Estimates, from a fitted model

# ML-estimated elastic constant C44 [GPa]; ML-estimated melting point [K]
MnWCu2: 100, 1429
Mg7H6Ir2O14: 65, 1346
C0.9975Ge0.0025: 560, 2398
KSnBr3: 8.0, 573
S4SiZr: 22, 1476
Pd0.2Ni0.8: 110, 1624
SrZn: 15, 889
TiW2O8 (#198): 28, 1574